Machine-learning estimates, not calculations

half-Heusler LiAlSi(110) deposited on cubic SrF₂(110) by ML-r2SCAN+rVV10 => work of separation 1 J/m²
Pm-3m TmAu(110) on F-43m AlP(110) by ML-r2SCAN+rVV10 (remark: this method failed a lab check: work of separation) => work of separation 1.8 J/m²
Fm-3m Ni(100) on Pm-3m Ba3SnO(110) by ML-r2SCAN+rVV10 => work of separation 1.6 J/m²
P21/m HfSe3(001) on Fm-3m CaF2(110) by ML-r2SCAN+rVV10 => work of separation 0.3 J/m²